Rough figures, taken from calculations and perturbed at random

{"compound": "w-AlN", "system": "nearest-neighbor pair of oxygen at a nitrogen site and carbon replacing a nitrogen atom", "method": "approximate HSE06", "association energy for C_N(-1) + O_N(+1) → C_N–O_N(0) [eV]": 0.41}
{"compound": "monoclinic HfO2", "system": "W on Hf's site next to Zr on Hf's site", "method": "approximate HSE06", "remark": "some electrons of W_Hf–Zr_Hf(-3) may be the host's own; some electrons of W_Hf(-3) may be the host's own", "binding energy (positive if they attract) (W_Hf(-3) + Zr_Hf(0) → W_Hf–Zr_Hf(-3)) [eV]": 0.08}
{"compound": "HfZrO4", "space_group": "Pc", "system": "extra, interstitial H atom beside Al on the Hf site, an ordered alloy", "method": "approximate HSE06", "binding energy of the pair in charge state 0 [eV]": 0.51}
{"compound": "ZB GaAs", "system": "C-on-As substitution with a vacancy left by a missing As atom as its nearest neighbour", "method": "approximate HSE06", "remark": "v_As can rearrange into a lower defect", "complex binding energy with E_F at mid-gap [eV]": 0.75}
{"compound": "monoclinic Ga2O3", "system": "1NN complex of interstitial Ga with Ca at a site normally held by Ga", "method": "approximate HSE06", "binding energy associated with Ca_Ga(-1) + Ga_i(+1) → Ca_Ga–Ga_i(0) [eV]": 0.92}
{"compound": "4H-SiC", "system": "substitutional As on the Si sublattice paired with Cl in place of one C atom", "method": "approximate HSE06", "association energy for As_Si(+1) + Cl_C(+2) → As_Si–Cl_C(+3) [eV]": -0.14}
{"compound": "wurtzite GaN", "system": "interstitial Be atom paired with a single In atom replacing Ga at nearest-neighbour distance", "method": "approximate HSE06", "neutral complex dissociation energy [eV]": 0.16}
{"compound": "monoclinic ZrO2", "space_group": "P21/c", "system": "complex of one Mg atom in place of a host Zr atom and the Cl_O substitutional defect at nearest-neighbour separation", "method": "approximate HSE06", "energy lowering upon pairing, Cl_O(0) + Mg_Zr(-2) → Cl_O–Mg_Zr(-2) [eV]": 1.09}
{"compound": "zinc-blende GaP", "space_group": "F-43m", "system": "H_i defect next to the O_P substitutional defect", "method": "approximate HSE06", "charge-conserving binding energy for O_P(+1) + H_i(+1) → O_P–H_i(+2) [eV]": 0.56}
{"compound": "anatase TiO2", "space_group": "I41/amd", "system": "1NN complex of a vacancy left by a missing O atom with interstitial H", "method": "approximate HSE06", "binding energy with the Fermi level at mid-gap [eV]": -0.19}
{"compound": "crystalline InGaZnO4, with Ga and Zn ordered in rows", "system": "Zn_Ga-V_In pair", "method": "approximate HSE06", "remark": "Zn_Ga–v_In(+1) can rearrange into a lower defect; the host may rearrange around Zn_Ga–v_In(+1); a lower state of Zn_Ga–v_In(+1) may be missing; Zn_Ga–v_In can rearrange into a lower defect; the host may rearrange around v_In(0)", "binding energy (positive if they attract) (Zn_Ga(+1) + v_In(0) → Zn_Ga–v_In(+1)) [eV]": 1.18}
{"compound": "β-Si3N4", "space_group": "P63/m", "system": "boron on the silicon site next to phosphorus on the silicon site", "method": "approximate HSE06", "binding energy of the pair in charge state -2 [eV]": 0.13}
{"compound": "A-La2O3", "system": "first-neighbour pair formed by the Sr-on-La substitution and Sr substituting for La", "method": "approximate HSE06", "remark": "the host may rearrange around Sr_La–Sr_La(0)", "binding energy (positive if they attract) (between neutral defects) [eV]": 1.58}
{"compound": "silicon", "system": "Zn_Si-F_i complex", "method": "approximate HSE06", "binding energy (positive if they attract) (Zn_Si(0) + F_i(+1) → Zn_Si–F_i(+1)) [eV]": 0.97}
{"compound": "rutile SnO2", "system": "Ta_Sn substitutional defect adjacent to a single Sn vacancy", "method": "approximate HSE06", "remark": "the host may rearrange around Ta_Sn–v_Sn(0); Ta_Sn–v_Sn can rearrange into a lower defect; the host may rearrange around v_Sn(-1); v_Sn can rearrange into a lower defect", "charge-conserving binding energy for Ta_Sn(+1) + v_Sn(-1) → Ta_Sn–v_Sn(0) [eV]": 2.18}
{"compound": "Si2N2O", "space_group": "Cmc21", "system": "complex of C replacing a N atom and substitutional O on the N sublattice", "method": "approximate HSE06", "energy lowering upon pairing, C_N(-1) + O_N(-1) → C_N–O_N(-2) [eV]": -0.47}